Every entry in this file is a machine-learned estimate of what the listed functional would return, not a calculated or measured result. Some random noise has been added.

As for Li on Si's site next to Ni on Ge's site in zinc-blende SiGe (F-43m, an ordered alloy), the binding energy (positive if they attract) (between neutral defects) with estimated HSE comes out at 1.5 eV.
Method: estimated r²SCAN; property: work of separation (relaxed separated slabs minus the joined interface, per unit area, with the impurity on its preferred side); structure: the K(110)/LaB6(111) interface after the addition of zirconium at a dose of 9.4e14 cm^-2 (remark: not checked against measurements); value: 0.7 J/m².
The estimated r²SCAN functional places the relaxed work of adhesion for NiAl(110) bonded to Ta-terminated Ta2B(001) with oxygen impurities at 1.3e15 cm⁻² in between (remark: not checked against measurements) at about 0.8 J/m².
When the Na_i defect at the plane of contact between NiSi2 and Ge(111) (remark: an idealized interface) is treated with estimated r²SCAN, the segregation energy (minimum dopant energy over interface sites minus its energy within the semiconductor) is -0.9 eV.
According to estimated HSE, the binding energy of the complex for neutral pair from neutral constituents (positive means attraction) for a gallium-on-hafnium substitution next to interstitial gold in hafnon (HfSiO4) equals 3.29 eV.
For the pair binding energy (energy of the isolated neutral defects minus that of the neutral pair) for one magnesium atom in place of a host Mo atom and silver on the Mo sublattice on neighbouring sites in 1L-MoS2, the estimated HSE value is 1.0 eV.
Using estimated HSE, we find that the interstitial-to-cluster binding energy for a cluster of four N substituted next to a vacancy in silicon-I after capturing a single oxygen interstitial (remark: all defects neutral) is -1.14 eV.
We report the estimated HSE binding energy for neutral pair from neutral constituents (> 0 is attractive) for Cu on Si's site next to Pd on Si's site in diamond cubic Si (Fd-3m) as 0.8 eV.
If estimated r²SCAN is used for SrMoO3(110) covered first with 0.19 ML of hydrogen and then with Ag(001) (remark: not checked against measurements), the resulting film-substrate work of separation (including relaxation, with the impurity remaining on the surface where it is more stable) is 0.5 J/m².
Q: What is the estimated HSE binding energy (separated minus paired, all defects neutral) for a pair of adjacent defects in 1L-WS2 comprising an extra tantalum atom on the monolayer and one nitrogen atom in place of a host S atom? A: 1.57 eV.
In estimated r²SCAN, the work of separation (relaxed separated slabs minus the joined interface, per unit area, with the impurity on its preferred side) associated with the Cd(0001)-on-polar orthorhombic hafnia-type ZrO2(100) interface carrying 10.4 fluorine atoms per square nanometre (remark: not checked against measurements) is about 1.28 J/m².
Evaluating the pairing energy for neutral defects (positive means attraction) for Be on Si's site next to Ru on Si's site in zinc-blende SiGe (F-43m, an ordered alloy) with estimated HSE gives 0.2 eV.
In the estimated HSE description of diamond cubic elemental silicon (Fd-3m, No. 227) containing the aluminum interstitial attached to the vacancy-centred Te4V cluster, the attachment energy (one extra neutral interstitial joining a neutral cluster, positive if bound) is -0.31 eV.
What does estimated HSE give for the association energy (neutral defects, energy released on pairing) of Pd$_\text{B}$–Bi$_\text{N}$ in zinc blende BN? about 2.0 eV.
System: substitutional Cl on the Te site paired with a W interstitial in zinc-blende cadmium telluride (F-43m, no. 216); functional: estimated HSE; pair binding energy for neutral pair from neutral constituents (positive if bound): 1.0 eV.
Using estimated r²SCAN, we find that the energy of segregation (dopant at the optimal interface site minus dopant in the semiconductor) for an extra gold atom between lattice sites where Yb3Si5 meets Ge(001) (remark: an idealized interface) is -1.9 eV.
